Estimates from a network trained on simulations for possibly hypothetical materials (not calculations).

With ML-r²SCAN+rVV10 with HSE06 band edges, we obtain for interstitial Cu in W2SeS3 (Pm) (in the growth that favours it most) (remark: further charges may be stable) an energy of defect formation with the Fermi level at the gap centre of 1.79 eV. With ML-r²SCAN+rVV10, we obtain for Mg2Ge(111) with an Al(100) overlayer (remark: this method failed a lab check) an ideal work of separation of 0.95 J/m^2. With ML-hybrid DFT (HSE06), we obtain for Ni on Mg's site in BaMg2P2 (P-3m1) (remark: further charges may be stable) an acceptor ionization energy (0/-) of 1.13 eV. With ML-DFT (r2SCAN), we obtain for amorphous Sb91Al9 oxynitride with 12% N (remark: a learned potential made the glass) a formation energy of -1.62 eV/atom. With ML-r²SCAN, quasi-harmonic to first order, we obtain for CuGaSnSe4 (I-4) a r2SCAN-calculated average linear thermal expansivity at T = 300 K of 10.4 ppm/K. Calculations on Ba2GaFe6BiO15 (P-1) with ML-hybrid DFT (HSE06) yield an estimated band gap of 2.56 eV. Calculations on ZnSnN2 (Pna21) with ML-DFT (r2SCAN) yield an estimated band gap of 0.51 eV. With ML-r²SCANh, we obtain for Ba2MoO12Ta2Ti (P3) (remark: without LO-TO splitting) a highest-frequency Γ mode without LO–TO splitting of 850 cm-1.